Learned estimates of DFT results for real and hypothetical materials.

Formula & Theory & Remark & ΔEc (second layer relative to the first layer) [eV] \\
\hline
Zn0.5Cd0.375Mg0.125S/Al0.0625Ga0.9375As0.8125P0.1875 on Al0.875Ga0.125As(001) & ML-HSE06+SOC & this method failed a lab check & 0.23 \\
InP/Ge, strained to GaSb (001) & ML-HSE06+SOC & this method failed a lab check & -0.37 \\
Al0.5Ga0.5As0.3125P0.6875/AlxGa1−xAs (x = 0.8125), strained to GaAs (001) & ML-HSE06+SOC & this method failed a lab check & 0.17 \\
Ge/Si0.71875Ge0.15625Sn0.125, strained to Si (110) & ML-HSE06+SOC & this method failed a lab check & -0.33 \\
In0.1875Ga0.8125As0.0625Sb0.9375/InxAl1−xAs (x = 0.8125), strained to InP (001) & ML-HSE06+SOC & this method failed a lab check & -0.63 \\
GaAs1−xSbx (x = 0.3125)/In0.75Ga0.25As0.3125P0.6875, strained to AlAs0.6875Sb0.3125 (001) & ML-HSE06+SOC & this method failed a lab check & -0.14 \\
InP/InAs1−xPx (x = 0.5), strained to Zn0.03Cd0.97S (001) & ML-HSE06+SOC & this method failed a lab check & -0.22 \\
AlxGa1−xSb (x = 0.8125)/In0.75Ga0.25As0.5625Sb0.4375, strained to InAs (001) & ML-HSE06+SOC & this method failed a lab check & -1.10 \\
Al0.875Ga0.125As0.1875P0.8125/ZnSe1−xTex (x = 0.25), strained to GaAs (001) & ML-HSE06+SOC & this method failed a lab check & 0.27 \\
MgxZn1−xO (x = 0.25)/InxGa1−xN (x = 0.1875), strained to Cd0.1875Zn0.8125O (0001) & ML-HSE06+SOC & this method failed a lab check & -0.51 \\
InxAl1−xAs (x = 0.5625)/Al0.125Ga0.875As0.4375Sb0.5625, strained to InP (001) & ML-HSE06+SOC & this method failed a lab check & 0.20 \\
In0.6875Ga0.3125As0.6875P0.3125/InP, strained to InP (001) & ML-HSE06+SOC & this method failed a lab check & 0.26 \\
In0.4375Ga0.5625As/AlAs0.3125P0.0625Sb0.625 on GaSb(001) & ML-HSE06+SOC & this method failed a lab check & 1.01 \\
Zn0.125Mg0.875S0.75Te0.25/In0.1875Ga0.8125As0.75Sb0.25, strained to GaSb (001) & ML-HSE06+SOC & this method failed a lab check & -1.04 \\
In0.4375Al0.5625As/Al0.1875Ga0.8125As on In0.625Al0.375Sb(001) & ML-HSE06+SOC & this method failed a lab check & -0.39 \\
CdS1−xTex (x = 0.25)/In0.25Ga0.75P0.125Sb0.875, strained to In0.0625Ga0.9375Sb (001) & ML-HSE06+SOC & this method failed a lab check & 0.28 \\
In0.6875Al0.1875Ga0.125As/ZnxCd1−xSe (x = 0.5), strained to InP (110) & ML-HSE06+SOC & this method failed a lab check & 0.04 \\
Si0.21875Ge0.65625Sn0.125/Ge, strained to In0.375Ga0.625P (001) & ML-HSE06+SOC & this method failed a lab check & 0.06 \\
In0.4375Al0.5625As0.5P0.5/InAs1−xSbx (x = 0.0625), strained to AlAs0.1875Sb0.8125 (001) & ML-HSE06+SOC & this method failed a lab check & -0.85 \\
ZnO/InxAl1−xN (x = 0.1875), strained to ZnO (0001) & ML-HSE06+SOC & this method failed a lab check & 0.72 \\
In0.0625Ga0.9375N/ZnO on ZnO(10−10) & ML-HSE06+SOC & this method failed a lab check & -0.16 \\
In0.4375Ga0.5625As0.9375Sb0.0625/AlAs1−xSbx (x = 0.5), strained to GaSb (001) & ML-HSE06+SOC & this method failed a lab check & 0.98 \\
Si0.0625Ge0.875Sn0.0625/Si1−xGex (x = 0.875), strained to Si (001) & ML-HSE06+SOC & this method failed a lab check & 0.02 \\
ZnxCd1−xSe (x = 0.5)/InAs1−xPx (x = 0.5625), strained to GaP0.0625Sb0.9375 (001) & ML-HSE06+SOC & this method failed a lab check & -0.24 \\